Machine-learned estimates follow: all values approximate what the named method would give, and none is a calculation or measurement. Some random noise has been added.

Within the surrogate HSE06 hybrid DFT approximation, the binding energy (positive if they attract) (between neutral defects) for the tantalum interstitial next to a ruthenium substitutional on silicon in zinc-blende SiGe (ordered arrangement of the alloy atoms) takes the value about 2.1 eV.
Note that the surrogate r2SCAN meta-GGA impurity-modified work of separation for Ni (001) in contact with β-gallia-type Ga2O3 (010) across an interface containing nitrogen at 6.5 atoms per nm² (remark: not checked against measurements) is 0.7 J/m2.
The relaxed film-substrate work of separation that surrogate r2SCAN+rVV10 assigns to Pd (111)/BeAl2O4 (100) with an amount of carbon equivalent to 0.82 ML between film and substrate (remark: this method failed a lab check: a work of adhesion's change between two substrates) is about 0.9 J/m2.
The surrogate r2SCAN meta-GGA number for the relaxed interfacial work of separation of the interface between Fe (110) and NaCl (110) containing fluorine at an areal density of 3.0 nm^-2 (remark: not checked against measurements) is 0.6 J/m2.
